A vacant hydrogen site in calcium dihydride in Pnma, No. 62 was studied in ML-HSE (remark: further charges may be stable), where its ε(0/1-) − E_v equals 3.99 eV. BaGa2O4 in P63 was studied in ML-HSE, where its ε(0) equals 11.8. Within ML-r²SCAN+rVV10, LiMgAgSi in F-43m, No. 216 is found to have an estimated electronic band gap of 0.00 eV. Rh3Mo on amorphous HfO2 with 7 O/nm² between them was studied in ML-r²SCAN (remark: a learned potential made the glass), where its unrelaxed work of separation equals 2.40 J/m2. Within ML-DD-r²SCANH with spin-orbit coupling, ErHSe in P-6m2, No. 187 (remark: 4f levels left out) is found to have an estimated electronic band gap of 2.47 eV. Within ML-HSE, Na3Co5(PO4)6 in Cmcm, No. 63 is found to have an estimated electronic band gap of 2.78 eV. Within ML-r²SCAN+rVV10, As2Se3(010) with a PtGe2(110) overlayer (remark: this method failed a lab check) is found to have a work of separation of 0.55 J/m2. the GaAs/In0.3125Al0.25Ga0.4375As0.8125Sb0.1875 interface (substrate: AlAs(001)) was studied in ML-HSE06 + spin-orbit coupling (remark: this method failed a lab check), where its valence-band edge of GaAs above that of In0.3125Al0.25Ga0.4375As0.8125Sb0.1875 equals -0.29 eV. amorphous Ge77Ta18Al5 oxynitride with 22% N was studied in an ML model of a learned potential, where its mass density ρ_m equals 4.45 g/cc. Within ML-r²SCAN, a (0001)-oriented Mn14InBi surface in P-6m2, No. 187 is found to have a surface energy per unit area of 0.95 J/m2. a-TiO2–Ta2O5–SiO2 (66.7 mol% TiO2, 25.8 mol% Ta2O5, 7.5 mol% SiO2) was studied in ML-r²SCAN (remark: a learned potential made the glass), where its E_form equals -2.79 eV atom⁻¹. Y2CoGa3 in Cm, No. 8 was studied in ML-r²SCAN, where its elastic shear modulus equals 50 GPa. Within ML-r²SCAN+rVV10, RhICl2 in C2/m, No. 12 is found to have an average electron effective mass of 1.61 m0. TiGeO4 in P21/c, No. 14 was studied in ML-r²SCAN, where its average electron effective mass equals 1.08 m0. TiSi2(021) [Cmcm] on top of cubic La2O3(110) was studied in ML-r²SCAN+rVV10 with HSE06 band edges (remark: this method failed a lab check), where its Schottky barrier Φ_n equals 1.33 eV. Within ML-r²SCAN+rVV10, K2TiCl4F2 in C2/m is found to have a heat of formation of -2.61 eV atom⁻¹.